These calculated values have been blurred a little, so none is exact

SnO2 [P42/mnm], H interstitial, q = +1, rutile by approximate r2SCAN → diffusion barrier (along [0 0 1]) 0.61 eV
hafnon, HfSiO4, 0 state of He interstitial by approximate r2SCAN → migration enthalpy (along [0 0 1]) 0.38 eV